# Output of a DFT surrogate for possibly hypothetical materials

- zinc silicate phase II, interstitial hydrogen: ML-r²SCAN, against HSE06's band edges depth ΔE of the deepest defect level from the closer of Ec and Ev 0.61 eV
- As3Ga4P (P-43m), gold-for-gallium substitution: ML-r²SCAN, against HSE06's band edges depth ΔE of the deepest defect level from the closer of Ec and Ev 0.63 eV
- sulfur (P3121), interstitial iron: ML-r²SCAN+rVV10, against HSE06's band edges depth ΔE of the deepest defect level from the closer of Ec and Ev 1.01 eV
- Al3GaSb4 (I-42m), interstitial niobium: ML-r²SCAN+rVV10, against HSE06's band edges depth ΔE of the deepest defect level from the closer of Ec and Ev 0.490 eV
- Ga3AlP4 (I-42m), interstitial N: ML-r²SCAN, against HSE06's band edges depth ΔE of the deepest defect level from the closer of Ec and Ev 0.90 eV
- AlCu2InS3Se (P1), arsenic-for-selenium substitution: ML-r²SCAN, against HSE06's band edges depth ΔE of the deepest defect level from the closer of Ec and Ev 0.74 eV
- O20Sn3Ti7 (Cmmm), carbon-for-oxygen substitution: ML-r²SCAN, against HSE06's band edges depth ΔE of the deepest defect level from the closer of Ec and Ev 0.86 eV
- Li7TaO6 (R3), Hf on Ta's site: ML-r²SCAN, against HSE06's band edges depth ΔE of the deepest defect level from the closer of Ec and Ev 1.37 eV
- CuGaSSe (I212121), zinc-for-gallium substitution: ML-r²SCAN, against HSE06's band edges depth ΔE of the deepest defect level from the closer of Ec and Ev 0.176 eV
- Y3ScO6 (Ia-3), Cr on Y's site: ML-r²SCAN, against HSE06's band edges depth ΔE of the deepest defect level from the closer of Ec and Ev 1.95 eV
- AsGa4Sb3 (P-43m), interstitial aluminum: ML-r²SCAN+rVV10, against HSE06's band edges depth ΔE of the deepest defect level from the closer of Ec and Ev 0.117 eV
- tin monoxide (Pmn21), indium-for-tin substitution: ML-r²SCAN+rVV10, against HSE06's band edges depth ΔE of the deepest defect level from the closer of Ec and Ev 0.68 eV
- La4Mn3NiO12 (P-1), oxygen vacancy defect: ML-r²SCAN, against HSE06's band edges depth ΔE of the deepest defect level from the closer of Ec and Ev 0.55 eV
- tin monosulfide (Cmcm), interstitial hydrogen: ML-r²SCAN+rVV10, against HSE06's band edges depth ΔE of the deepest defect level from the closer of Ec and Ev 0.113 eV
- potassium metavanadate (Pbcm), interstitial hydrogen: ML-r²SCAN, against HSE06's band edges depth ΔE of the deepest defect level from the closer of Ec and Ev 1.52 eV
- K4BaY6Se12 (C2/m), Sb on Se's site: ML-r²SCAN+rVV10, against HSE06's band edges depth ΔE of the deepest defect level from the closer of Ec and Ev 1.17 eV